# Approximate values from a learned model for known or invented materials (not calculations)

ML-r²SCAN run on Au, dilute P impurity finished: E_sol relative to the pure solute element = 1.44 eV
ML-r²SCAN run on Sn in I41/amd, dilute In solute finished: E_sol relative to the pure solute element = 0.16 eV
ML-r²SCAN run on Pd in Fm-3m, dilute P solute finished: E_sol relative to the pure solute element = -0.94 eV
ML-r²SCAN run on Al, dilute Au impurity finished: E_sol relative to the pure solute element = -0.47 eV